Surrogate-model predictions for possibly hypothetical materials:

According to ML-r²SCAN+rVV10, glassy 81.3SnO2·9.9In2O3·8.8HfO2 (remark: a learned potential made the glass) has an energy of formation of -1.91 eV atom⁻¹.

According to ML-r²SCAN+rVV10, the VTe2/ML WSe2 contact has an unrelaxed interfacial cleavage energy of 0.29 J/m2.

According to ML-r2SCAN, the (31-1) CsSb2F7 surface (C2/c) has a surface energy γ of 0.17 J/m2.

According to ML-r²SCAN+U, Cu2Fe2Mo3O12 (Pbcn) has a B0 of 58 GPa.

According to ML-r2SCAN, NbW in contact with amorphous HfO2 (remark: a learned potential made the glass; this method failed a lab check) has an EWF of 3.77 eV.

At the ML-r2SCAN level, BaDyZn4In3Sn (F-43m) shows a formation energy of -0.29 eV atom⁻¹.

At the ML-r²SCAN+rVV10 level, HgCdSe2 (P-4m2) shows a hole mass of 0.65 m₀.

At the ML-r2SCAN level, ScB12 (I-42m) shows an electron-phonon resistivity at 300 K of 17.2 uOhm cm.